These calculated values have been blurred a little, so none is exact.

When interstitial Na diffusion in monoclinic hafnia (+1 charge state) is treated with approximate r2SCAN, the upper limit on E_mig for 3D diffusion is about 3.0 eV.
The approximate r2SCAN value of the upper limit on E_mig for 3D diffusion for migration of the N_Si–V_Si pair in 4H-silicon carbide (+1 charge state) (remark: In r2SCAN a form with the empty site further from the guest, or the host further rearranged, lies up to 0.9 eV below the lowest compact form; In r2SCAN the search met a form with two or more host atoms on other elements' sites, 7.3 eV under the path's top; The program warned of excitonic_instability at the lowest form or on the highest hop, so an electronic state may not be the lowest; At the highest saddle the closed shell isn't the lowest electronic state) is about 7.30 eV.
The approximate r2SCAN result for the upper limit on E_mig for 3D diffusion of interstitial Sn diffusion in ordered crystalline IGZO (+4 charge state) (remark: In r2SCAN a form with the displaced host atom further from the guest, or the host further rearranged, lies up to 0.9 eV below the lowest compact form) is about 2.04 eV.
Within approximate r2SCAN, the upper limit on E_mig for 3D diffusion for Al migration by the interstitial mechanism in La2O3 (P-3m1, hexagonal, charge +1) (remark: The lowest form's or the saddle's largest moves, in the smaller cell and then in HSE06, add up to over 0.8 Å, so HSE06's value is less sure) comes to about 2.02 eV.
Modelling Sr migration by the vacancy mechanism in GeO2 (P42/mnm, rutile, on Ge's site, paired with a vacancy of Ge, charge -6) (remark: The guest and the vacancy have formal charges of one sign, so they may repel, and be kept together only by the definition) with approximate r2SCAN, one finds that the upper limit on E_mig for 3D diffusion is about 3.2 eV.
This section concerns migration of the Si_Sn–V_Sn pair in rutile stannic oxide (-4 charge state), whose upper limit on E_mig for 3D diffusion in approximate r2SCAN is 2.5 eV.
Entry for interstitial As diffusion in wurtzite gallium(III) nitride (+3 charge state): approximate r2SCAN upper limit on E_mig for 3D diffusion = about 2.06 eV.
What does approximate r2SCAN give for the upper limit on E_mig for 3D diffusion of interstitial Mo diffusion in ordered zinc-blende In0.5Ga0.5As (+2 charge state, unpaired electrons: 2) (remark: The search reached its limit of time before it had tried every likely hop, so a lower path is likelier than usual; If the spin changes on the way, to 4 unpaired electrons, the barrier in r2SCAN could be as low as 0.62 eV; If the spin changes on the way, to 4 unpaired electrons, the barrier in HSE06 could be as low as 0.62 eV)? about 1.3 eV.
As for interstitial N diffusion in θ-aluminum oxide (-3 charge state), the Em in the (2 0 1) plane (upper bound) with approximate r2SCAN comes out at 3.39 eV.
